Surrogate-model predictions

surrogate r2SCAN+rVV10 predicts that AlB2-type ThNi2 (10-11) on a tetragonal Pt3Ge (112) substrate has a work of separation of 3.72 J/m².
surrogate r2SCAN+rVV10 predicts that cubic ScPt3 (110) on a hexagonal Zr5Al3C (10-10) substrate has a work of separation of 4.77 J/m².
surrogate r2SCAN+rVV10 predicts that tetragonal Sr4As2O (001) on an orthorhombic inverse perovskite Sr3SiO (010) substrate has a work of separation of 1.12 J/m².
surrogate r2SCAN+rVV10 gives P42/m La2Pd2O5(100) on I4/mmm Bi2O2Se(112) a work of separation of 1.38 J/m².
surrogate r2SCAN+rVV10 gives fcc Cu (100) on a cubic V3Ge (100) substrate a work of separation of 3.3 J/m².
surrogate r2SCAN+rVV10 gives orthorhombic HfSi (001) on a tetragonal TaTe4 (100) substrate a work of separation of 1.04 J/m².
surrogate r2SCAN+rVV10 gives Pm-3m SmRh(111) on P63/mmc Ta3AlC2(0001) a work of separation of 4.13 J/m².
surrogate r2SCAN+rVV10 gives tetragonal Hf3Si2 (110) on a half-Heusler ZrCoBi (110) substrate (remark: this method failed a lab check: work of separation) a work of separation of 3.21 J/m².
surrogate r2SCAN+rVV10 predicts that CsCl-type YbPd (111) on a tetragonal CuAl2 (110) substrate has a work of separation of 3.4 J/m².
surrogate r2SCAN+rVV10 predicts that orthorhombic HfSi (210) on a cubic LaNi2 (100) substrate has a work of separation of 3.04 J/m².
surrogate r2SCAN+rVV10 gives cubic TaN (100) on a D03 Fe3Si (110) substrate a work of separation of 2.86 J/m².
surrogate r2SCAN+rVV10 predicts that L12 ThRh3 (100) on a cubic ScN (100) substrate (remark: this method failed a lab check: work of separation) has a work of separation of 2.63 J/m².
surrogate r2SCAN+rVV10 predicts that cubic YIr2 (100) on a cubic PrN (100) substrate (remark: this method failed a lab check: work of separation) has a work of separation of 2.62 J/m².
surrogate r2SCAN+rVV10 gives trigonal Co2AlSi2 (01-11) on a trigonal MgBe2N2 (10-11) substrate (remark: this method failed a lab check: work of separation) a work of separation of 0.87 J/m².
surrogate r2SCAN+rVV10 predicts that P63/mmc Zn(0001) on P63mc CdSe(0001)A (remark: this method failed a lab check: work of separation) has a work of separation of 0.6 J/m².
surrogate r2SCAN+rVV10 gives tetragonal Nb4O5 (101) on an α-W (110) substrate a work of separation of 3.15 J/m².